The numbers that follow are not calculations or measurements: all are machine-learned estimates of what the specified method would give. Some random noise has been added.

The relaxed separation energy per unit area that ML-r2SCAN+rVV10 assigns to TiN(001) on La-ended X1 oxyorthosilicate-type La2SiO5(010) with 6.5e14 C atoms per square centimetre between them (remark: this method failed a lab check: a work of adhesion's change between two substrates) is 1.1 J/m².
If ML-r2SCAN is used for the Ta(110)/TiB(101) (FeB structure) boundary decorated with a sheet density of 5.8e14 N atoms per cm² (remark: not checked against measurements), the resulting relaxed work of separation is 3.5 J/m2.
Result for an interface holding 6.6e14 Mn atoms per square centimetre between Ag(111) and TaN(10-11) (ε-TaN structure) (remark: this method has passed no lab check, and failed one on pairs that react), ML-r2SCAN+rVV10 level, work of separation (relaxed separated slabs minus the joined interface, per unit area, with the impurity on its preferred side): about 2.45 J/m².
Within the ML-r2SCAN approximation, the work of separation (relaxed, with the impurity staying on whichever surface gives the lower energy) for a film of Zn(0001) on β-gallia-type Ga2O3(100) with 11.4 atoms/nm² of Si at the interface (remark: not checked against measurements) takes the value 0.5 J/m2.
Evaluating the relaxed work of separation (cost per unit area of detaching the film, with the impurity on the more favourable face) for Cu(001) bonded to V-ended 211 MAX-type V2AlC(0001) with B at 0.62 monolayer coverage in between (remark: this method has passed no lab check, and failed one on pairs that react) with ML-r2SCAN+rVV10 gives 4.31 J/m².
What does ML-r2SCAN+rVV10 give for the relaxed adhesion energy (work per area to split the interface, minimized over which surface keeps the impurity) of the NiAl(110)/WSi-ended W5Si3-type W5Si3(110) boundary decorated with F at 14.2 atoms per nm² (remark: this method has passed no lab check, and failed one on pairs that react)? 0.8 J/m².
[ML-r2SCAN] The relaxed work of separation (cost per unit area of detaching the film, with the impurity on the more favourable face) for Al(001) in contact with B-ended AlB2(0001) (aluminium diboride structure) across an interface containing 3.2 atoms/nm² of O (remark: not checked against measurements) is about 2.5 J/m2.
With ML-r2SCAN+rVV10, the relaxed work of separation (impurity left on the energetically preferred surface) for Sn(100) on rhombohedral MoB2-type MoB2(10-14) with a sheet density of 9.6e14 O atoms per cm² between them (remark: this method has passed no lab check, and failed one on pairs that react) is 1.2 J/m2.
In the ML-r2SCAN+rVV10 description of V(110) on polar orthorhombic hafnia-type ZrO2(110) with Mg at a dose of 2.7e14 cm^-2 where the two meet (remark: this method failed a lab check: a work of adhesion's change between two substrates), the interfacial work of separation is 2.3 J/m2.
The ML-r2SCAN number for the work of separation after relaxation of the NiAl(110)/Ti-ended aluminium diboride-type TiB2(0001) junction incorporating Cl at a dose of 1.4e15 cm^-2 (remark: not checked against measurements) is about 0.26 J/m².
This section concerns the Ru(0001)/Hf-ended HfB2(0001) (aluminium diboride structure) interface after the addition of 13.5 Cl atoms per square nanometre (remark: this method has passed no lab check, and failed one on pairs that react), whose relaxed film-substrate work of separation in ML-r2SCAN+rVV10 is 1.0 J/m².
Checked the ML-r2SCAN film-substrate work of separation (including relaxation, with the impurity remaining on the surface where it is more stable) for Au(111)/SrO-ended cubic perovskite-type SrTiO3(001) with 4.4 atoms of S per square nanometre between film and substrate (remark: not checked against measurements) and got 0.4 J/m².
